At the ML-HSE06 level, Ti on Al's site in AgAlSe2 [I-42d] (remark: further charges may be stable) shows a transition level ε(0/+) measured from the VBM of 0.8 eV.